Estimates for ideal, clean interfaces

ML-predicted r²SCAN+rVV10 predicts that Pm-3m NbIr3(110) on Cmc21 HfGeTe4(010) (remark: this method failed a lab check: work of separation) has an ideal work of separation (W_sep) of 2.4 J m⁻². ML-predicted r²SCAN+rVV10 gives a film of hexagonal NiSb(10-11) on tetragonal Ba2Nb5O9(001) an ideal work of separation (W_sep) of 1.5 J m⁻². ML-predicted r²SCAN+rVV10 predicts that a film of TiSi2(010) (Fddd) on cubic Ir(100) has an ideal work of separation (W_sep) of 5.2 J m⁻². ML-predicted r²SCAN+rVV10 gives Fm-3m LaH2(111) on F-43m CdS(111)A (remark: this method failed a lab check: work of separation) an ideal work of separation (W_sep) of 1.8 J m⁻². ML-predicted r²SCAN+rVV10 predicts that a film of cubic Ir3Ge7(110) on tetragonal AlInAs2(100) [zincblende (110)] (remark: this method failed a lab check: work of separation) has an ideal work of separation (W_sep) of 1.8 J m⁻². ML-predicted r²SCAN+rVV10 gives Ir(001) bonded to Ta-ended tungsten carbide-type TaN(10−12) (remark: this method has passed no lab check, and failed one on pairs that react) a separation work of 6 J m⁻². ML-predicted r²SCAN+rVV10 gives Pm-3m YAg(100) on I4/mmm SnF4(001) (remark: this method failed a lab check: work of separation) an ideal work of separation (W_sep) of 5.2 J m⁻². ML-predicted r²SCAN+rVV10 predicts that a film of hexagonal La(0001) on hexagonal BaAg5(11-21) has an ideal work of separation (W_sep) of 1.8 J m⁻². ML-predicted r²SCAN+rVV10 gives a film of fcc Cu(111) on cubic Ir3Ge7(110) an ideal work of separation (W_sep) of 2.5 J m⁻². ML-predicted r²SCAN+rVV10 gives W(110) bonded to YVO4(100) (remark: this method failed a lab check: a work of adhesion's change between two substrates) a separation work of 1.4 J m⁻². ML-predicted r²SCAN+rVV10 predicts that Pnma ScAlO3(001) on P213 FeSi(100) has an ideal work of separation (W_sep) of 1.7 J m⁻². ML-predicted r²SCAN+rVV10 predicts that Fd-3m ZnRh2O4(110) on P-43n Ag3PO4(110) has an ideal work of separation (W_sep) of 1.6 J m⁻². ML-predicted r²SCAN+rVV10 predicts that a film of hexagonal Sc2O2S(0001) on trigonal Pd3P2S8(0001) has an ideal work of separation (W_sep) of 0.1 J m⁻². ML-predicted r²SCAN+rVV10 gives a film of D03 LaMg3(100) on fcc Al(111) an ideal work of separation (W_sep) of 1.8 J m⁻². ML-predicted r²SCAN+rVV10 gives a film of tetragonal Hf3Te2(001) on tetragonal Zr3GeO8(101) (remark: this method failed a lab check: work of separation) an ideal work of separation (W_sep) of 0.4 J m⁻². ML-predicted r²SCAN+rVV10 predicts that a film of cubic V3Si(100) on rhombohedral YOF(0001) (remark: this method failed a lab check: work of separation) has an ideal work of separation (W_sep) of 0.8 J m⁻². ML-predicted r²SCAN+rVV10 gives F-43m ZnTe(110) on R-3m CuRhO2(10-14) an ideal work of separation (W_sep) of 1.1 J m⁻². ML-predicted r²SCAN+rVV10 predicts that a film of cubic VH2(110) on NaCl-type ThGe(100) has an ideal work of separation (W_sep) of 2.5 J m⁻². ML-predicted r²SCAN+rVV10 predicts that a film of orthorhombic BiTi8O7(010) on orthorhombic Ag2SeO4(001) (remark: this method failed a lab check: work of separation) has an ideal work of separation (W_sep) of 2.2 J m⁻². ML-predicted r²SCAN+rVV10 predicts that Fm-3m Yb(100) on Fm-3m Cs2ZrCl6(100) (remark: this method failed a lab check: work of separation) has an ideal work of separation (W_sep) of 0.3 J m⁻². ML-predicted r²SCAN+rVV10 gives a film of tetragonal SnO2(100) on cubic CaSe(100) an ideal work of separation (W_sep) of 0.5 J m⁻². ML-predicted r²SCAN+rVV10 predicts that a film of hexagonal TaB2(10-11) on orthorhombic CaCl2(110) (remark: this method failed a lab check: work of separation) has an ideal work of separation (W_sep) of 0.4 J m⁻². ML-predicted r²SCAN+rVV10 gives a film of cubic ZrB12(100) on L12 VIr3(110) an ideal work of separation (W_sep) of 5.1 J m⁻². ML-predicted r²SCAN+rVV10 gives Fm-3m HoTe(100) on P63/mmc CrSb(10-10) an ideal work of separation (W_sep) of 0.9 J m⁻². ML-predicted r²SCAN+rVV10 gives a film of bcc Nb(110) on orthorhombic YF3(111) (remark: this method failed a lab check: work of separation) an ideal work of separation (W_sep) of 1 J m⁻². ML-predicted r²SCAN+rVV10 predicts that C2/m CoGe(100) on P2/c ScNbO4(110) (remark: this method failed a lab check: work of separation) has an ideal work of separation (W_sep) of 1.1 J m⁻². ML-predicted r²SCAN+rVV10 gives I4/mmm Hf3Te2(001) on Pm-3m NdCd(110) an ideal work of separation (W_sep) of 1 J m⁻². ML-predicted r²SCAN+rVV10 predicts that Pm-3m TbZn(100) on Pm-3m Ba3SnO(110) has an ideal work of separation (W_sep) of 1.2 J m⁻². ML-predicted r²SCAN+rVV10 predicts that a film of cubic YB12(100) on orthorhombic MoO3(100) (remark: this method failed a lab check: work of separation) has an ideal work of separation (W_sep) of 2.2 J m⁻². ML-predicted r²SCAN+rVV10 predicts that a film of cubic PrB6(111) on cubic MgPd(111) has an ideal work of separation (W_sep) of 2 J m⁻². ML-predicted r²SCAN+rVV10 predicts that Pm-3m RuAl(111) on Fm-3m YH2(111) has an ideal work of separation (W_sep) of 3 J m⁻². ML-predicted r²SCAN+rVV10 gives Pm-3m TiRu(110) on P21/m TaSe3(001) an ideal work of separation (W_sep) of 2.4 J m⁻².